Machine-learning estimates for possibly hypothetical materials (not calculations)

| Compound | Method | Ideal work of separation (unrelaxed) [J/m2] |
|---|---|---|
| monolayer SnSe on HfSiS | ML-r²SCAN+rVV10 | 0.38 |